Estimates for ideal, clean interfaces

crystal & theory & remark & work of separation W$_{sep}$ [J m-2] \\
\hline
tetragonal Mo$_2$N(100)/tetragonal TiAl$_3$(112) & ML-estimated r²SCAN+rVV10 & - & 3.2 \\
thortveitite-structured Sc$_2$Si$_2$O$_7$(110)–Cu(001) interface & ML-estimated r²SCAN+rVV10 & this method failed a lab check: a work of adhesion's change between two substrates & 0.8 \\
orthorhombic CuSe$_2$(101)/rhombohedral NaLuS$_2$(10-14) & ML-estimated r²SCAN+rVV10 & this method failed a lab check: work of separation & 0.4 \\
hexagonal La(0001)/M-GdNbO$_4$(22-1) & ML-estimated r²SCAN+rVV10 & this method failed a lab check: work of separation & 2 \\
TaN(11-20) [P-6m2]/orthorhombic BaI$_2$(001) & ML-estimated r²SCAN+rVV10 & this method failed a lab check: work of separation & 0.9 \\
Cmcm ZrSi(111) on P63/mmc Mg(10-10) & ML-estimated r²SCAN+rVV10 & - & 1.7 \\
Pm-3m MgPd(110) on P63/mmc Hf2S(0001) & ML-estimated r²SCAN+rVV10 & - & 3.2 \\
cubic ScAl$_3$(110)/tetragonal V$_3$B$_2$(100) & ML-estimated r²SCAN+rVV10 & - & 4 \\
cubic RhSi(110)/hexagonal Nb$_3$S$_4$(10-10) & ML-estimated r²SCAN+rVV10 & - & 1.8 \\
γ-Ni(100)/cubic FeNi$_3$(111) & ML-estimated r²SCAN+rVV10 & - & 4.3 \\
Rh(111) on TaN-ended Ta2N(11−21) (ε-Fe2N structure) & ML-estimated r²SCAN+rVV10 & this method has passed no lab check, and failed one on pairs that react & 5.2 \\
B2 YbIn(100)/orthorhombic perovskite GdGaO$_3$(001) & ML-estimated r²SCAN+rVV10 & this method failed a lab check: work of separation & 1.6 \\
Mo-terminated A15-structured Mo$_3$Si(110)–RuAl(110) interface & ML-estimated r²SCAN+rVV10 & this method has passed no lab check, and failed one on pairs that react & 4.4 \\
fcc Cu(110)/rhombohedral Fe$_2$O$_3$(01-12) & ML-estimated r²SCAN+rVV10 & this method failed a lab check: work of separation & 1.5 \\
hexagonal AlB$_2$(10-11)/hexagonal Sc$_5$Ge$_3$(10-10) & ML-estimated r²SCAN+rVV10 & - & 3.3 \\
fcc Cu(100)/trigonal BaMg$_2$As$_2$(0001) & ML-estimated r²SCAN+rVV10 & this method failed a lab check: work of separation & 1.5 \\
hexagonal MnAs(10-10)/face-centered cubic Al(100) & ML-estimated r²SCAN+rVV10 & - & 1.6 \\
La-terminated X1 oxyorthosilicate-structured La$_2$SiO$_5$(010)–Pt$_3$Sn(111) interface & ML-estimated r²SCAN+rVV10 & this method failed a lab check: a work of adhesion's change between two substrates & 1 \\
orthorhombic Ni$_2$Si(001)/tetragonal CsAuCl$_3$(001) & ML-estimated r²SCAN+rVV10 & this method failed a lab check: work of separation & 0.5 \\
I41/a CaMoO4(112) on R-3m KLaO2(0001) & ML-estimated r²SCAN+rVV10 & - & 0.4 \\
In$_2$O$_3$(01−12) (corundum type)–Nb(110) interface & ML-estimated r²SCAN+rVV10 & this method failed a lab check: a work of adhesion's change between two substrates & 3.4 \\
Im-3m Nb(100) on Fm-3m Cu(110) & ML-estimated r²SCAN+rVV10 & - & 3.8 \\
tetragonal Pt$_2$Si(101)/hexagonal AlB$_2$(10-12) & ML-estimated r²SCAN+rVV10 & - & 2.7 \\
cubic ZnSe$_2$(100)/hexagonal SrCuAs(10-10) & ML-estimated r²SCAN+rVV10 & - & 0.8 \\